To the reader: each result here is what a machine-learned model estimates the named functional would give, not a calculation or measurement. Some random noise has been added.

For reference, the surrogate r2SCAN minimum segregation energy (interface minus semiconductor interior, at the most favourable site) for Se occupying one Si site at the buried interface of WGe2-covered Si(111) (remark: an idealized interface) is -2.4 eV.
Question: For an interstitial Nb atom placed at the Y3Au2-on-SiGe(001) interface (remark: an idealized interface), what is the interface segregation energy (lowest-energy interface site minus semiconductor bulk site) in surrogate r2SCAN? Answer: about -0.98 eV.
If you need the segregation energy for one Mn atom in an interstitial position at the junction of NiAs and SiGe(001) (remark: an idealized interface), surrogate r2SCAN gives about -2.3 eV.
The predicted interface segregation energy for C on the Ge sublattice at the interface of CuGa2 (relaxed from COD 1524302) on Ge(110) (remark: an idealized interface), using surrogate r2SCAN, is -0.38 eV.
Result for one Bi atom in place of a host Si atom at the interface of Si(111) with an overlayer of Mo3Si (A15) (remark: an idealized interface), surrogate r2SCAN level, dopant segregation energy: -0.7 eV.
Using surrogate r2SCAN, we find that the minimum segregation energy (interface minus semiconductor interior, at the most favourable site) for Mg occupying one Si site at the interface that Si(110) forms with Zn (remark: an idealized interface) is -2.6 eV.
Q: What is the surrogate r2SCAN segregation energy per atom (most stable interface position minus a position inside the semiconductor) for a single As atom replacing Si at the boundary between SiGe(110) and a film of YSi (remark: an idealized interface)? A: -0.74 eV.
Result for interstitial Zr at the interface of Nb3Ge on SiGe(110) (remark: an idealized interface), surrogate r2SCAN level, segregation energy per atom (most stable interface position minus a position inside the semiconductor): about -2.94 eV.
Turning to interstitial Mn sitting between the Er film and the Si(111) surface (remark: an idealized interface), the surrogate r2SCAN dopant segregation energy amounts to -1.0 eV.
The segregation energy for C on a host lattice site at the interface that Si(111) forms with NbB (remark: an idealized interface), according to surrogate r2SCAN, is -0.6 eV.
The surrogate r2SCAN data give the best-site segregation energy (interface minus semiconductor interior) for Be substituting for Si placed at the HfGa3-on-Si(110) interface (remark: an idealized interface) as -1.7 eV.
The surrogate r2SCAN segregation energy per atom (most stable interface position minus a position inside the semiconductor) for the C_i defect at an interface site in the Zr (hcp)/Ge(001) stack (remark: an idealized interface) is -3.4 eV.
